At the ML-DFT-r2SCAN level, oxygen in silver at 700 K shows a grain boundary segregation free energy of -0.34 eV.

At the ML-DFT-r2SCAN level, ruthenium in aluminum at 500 K shows a grain boundary segregation free energy of -0.48 eV.

At the ML-DFT-r2SCAN level, oxygen in iridium at 700 K shows a grain boundary segregation free energy of -1.37 eV.

At the ML-DFT-r2SCAN level, scandium in cobalt at 650 K shows a grain boundary segregation free energy of -0.79 eV.

At the ML-DFT-r2SCAN level, sulfur in copper at 650 K shows a grain boundary segregation free energy of -0.97 eV.

According to ML-DFT-r2SCAN, nitrogen in palladium at 650 K has a grain boundary segregation free energy of -0.35 eV.

At the ML-DFT-r2SCAN level, Br in Al at 750 K shows a grain boundary segregation free energy of -1.61 eV.

At the ML-DFT-r2SCAN level, tin in titanium at 850 K shows a grain boundary segregation free energy of -0.23 eV.

At the ML-DFT-r2SCAN level, oxygen in titanium at 400 K shows a grain boundary segregation free energy of -0.13 eV.

At the ML-DFT-r2SCAN level, phosphorus in titanium at 400 K shows a grain boundary segregation free energy of -0.69 eV.

According to ML-DFT-r2SCAN, fluorine in copper at 700 K has a grain boundary segregation free energy of -0.92 eV.

At the ML-DFT-r2SCAN level, gold in nickel at 550 K shows a grain boundary segregation free energy of -0.61 eV.

At the ML-DFT-r2SCAN level, tellurium in cobalt at 600 K shows a grain boundary segregation free energy of -0.85 eV.

According to ML-DFT-r2SCAN, cadmium in aluminum at 650 K has a grain boundary segregation free energy of -0.37 eV.

At the ML-DFT-r2SCAN level, S in Cu at 400 K shows a grain boundary segregation free energy of -1.04 eV.

According to ML-DFT-r2SCAN, zirconium in gold at 400 K has a grain boundary segregation free energy of -0.24 eV.

According to ML-DFT-r2SCAN, P solute in hcp Co at 850 K has a grain boundary segregation free energy of -0.76 eV.

At the ML-DFT-r2SCAN level, lead in ruthenium at 550 K shows a grain boundary segregation free energy of -1.02 eV.

At the ML-DFT-r2SCAN level, selenium in aluminum at 500 K shows a grain boundary segregation free energy of -0.92 eV.

At the ML-DFT-r2SCAN level, nickel in titanium at 650 K shows a grain boundary segregation free energy of -0.63 eV.

At the ML-DFT-r2SCAN level, In in Cu at 450 K shows a grain boundary segregation free energy of -0.57 eV.

According to ML-DFT-r2SCAN, potassium in tungsten at 450 K has a grain boundary segregation free energy of -2.73 eV.

According to ML-DFT-r2SCAN, rhodium in copper at 800 K has a grain boundary segregation free energy of -0.13 eV.

According to ML-DFT-r2SCAN, thallium in gold at 550 K has a grain boundary segregation free energy of -0.39 eV.

According to ML-DFT-r2SCAN, boron in aluminum at 900 K has a grain boundary segregation free energy of -0.75 eV.

At the ML-DFT-r2SCAN level, K in Ru at 800 K shows a grain boundary segregation free energy of -1.70 eV.

At the ML-DFT-r2SCAN level, tellurium in copper at 700 K shows a grain boundary segregation free energy of -0.93 eV.

According to ML-DFT-r2SCAN, Cl in Mo at 850 K has a grain boundary segregation free energy of -2.20 eV.

At the ML-DFT-r2SCAN level, iodine in copper at 850 K shows a grain boundary segregation free energy of -1.26 eV.

At the ML-DFT-r2SCAN level, tin in gold at 550 K shows a grain boundary segregation free energy of -0.34 eV.

According to ML-DFT-r2SCAN, C in Ni at 800 K has a grain boundary segregation free energy of -0.80 eV.

According to ML-DFT-r2SCAN, bromine in copper at 900 K has a grain boundary segregation free energy of -1.09 eV.